Estimates for ideal, clean interfaces

hexagonal Nb3Te4(10-10) on cubic HoTl(100) by ML-predicted r2SCAN+rVV10 -> work of separation (WoS) 2.2 J/m2
cubic VN(100) on hexagonal Be(0001) by ML-predicted r2SCAN+rVV10 -> work of separation (WoS) 1.6 J/m2
P-3m1 Ag2F(01-11) on I-42d SiO2(100) by ML-predicted r2SCAN+rVV10 (remark: this method failed a lab check: work of separation) -> work of separation (WoS) 1.6 J/m2
hexagonal Hf2S(0001) on orthorhombic CrB(010) by ML-predicted r2SCAN+rVV10 -> work of separation (WoS) 5.4 J/m2
orthorhombic SrSnO3(010) on cubic PbS(100) by ML-predicted r2SCAN+rVV10 -> work of separation (WoS) 1.8 J/m2
P6/mmm YGa2(0001) on Pm-3m Cu3Au(100) by ML-predicted r2SCAN+rVV10 -> work of separation (WoS) 2.8 J/m2
C2/m NbSb2(20-1) on Fm-3m La(111) by ML-predicted r2SCAN+rVV10 -> work of separation (WoS) 2.5 J/m2
CaCu5-type ThIr5(10-10) on fcc Au(111) by ML-predicted r2SCAN+rVV10 -> work of separation (WoS) 3.2 J/m2
Fd-3m ScNi2(110) on P-3m1 TiTe2(0001) by ML-predicted r2SCAN+rVV10 -> work of separation (WoS) 2.1 J/m2
hexagonal Ta5N6(0001) on rhombohedral NiCl2(0001) by ML-predicted r2SCAN+rVV10 (remark: this method failed a lab check: work of separation) -> work of separation (WoS) 0.9 J/m2
monoclinic As2Te3(100) on tetragonal BaHfN2(001) by ML-predicted r2SCAN+rVV10 -> work of separation (WoS) 0.5 J/m2
I4/mmm K2MgH4(001) on P42/mnm GeO2(100) by ML-predicted r2SCAN+rVV10 -> work of separation (WoS) 0.5 J/m2
tetragonal LuVO4(110) on tetragonal RbAlF4(100) by ML-predicted r2SCAN+rVV10 -> work of separation (WoS) 1 J/m2
hexagonal FeSn(10-10) on tetragonal MgF2(101) by ML-predicted r2SCAN+rVV10 (remark: this method failed a lab check: work of separation) -> work of separation (WoS) 0.4 J/m2
CsCl-type NdCd(111) on B2 TbMg(100) by ML-predicted r2SCAN+rVV10 -> work of separation (WoS) 1.9 J/m2
P63/mmc Hf2S(0001) on Fm-3m NbC(100) by ML-predicted r2SCAN+rVV10 -> work of separation (WoS) 3.6 J/m2
orthorhombic Co2Si(001) on hexagonal Mg(10-11) by ML-predicted r2SCAN+rVV10 -> work of separation (WoS) 2.6 J/m2
I-42m Cu2ZnGeS4(110) on Fm-3m Cs2PbCl6(110) by ML-predicted r2SCAN+rVV10 -> work of separation (WoS) 0.3 J/m2
cubic SrPd2(110) on cubic CdF2(110) by ML-predicted r2SCAN+rVV10 (remark: this method failed a lab check: work of separation) -> work of separation (WoS) 2.3 J/m2
rhombohedral MgCN2(01-12) on orthorhombic BaBr2(100) by ML-predicted r2SCAN+rVV10 -> work of separation (WoS) 0.5 J/m2
P4/mmm FePt(001) on P-4m2 AlGaAs2(001) [zincblende (100)] by ML-predicted r2SCAN+rVV10 (remark: this method failed a lab check: work of separation) -> work of separation (WoS) 3.1 J/m2
tetragonal Ba4As2O(001) on rock-salt CdO(100) by ML-predicted r2SCAN+rVV10 -> work of separation (WoS) 0.9 J/m2
Im-3m Ta(110) on R-3m KBiS2(11-20) by ML-predicted r2SCAN+rVV10 (remark: this method failed a lab check: work of separation) -> work of separation (WoS) 2.5 J/m2
fcc Au(110) on tetragonal PdHg(101) by ML-predicted r2SCAN+rVV10 -> work of separation (WoS) 2.1 J/m2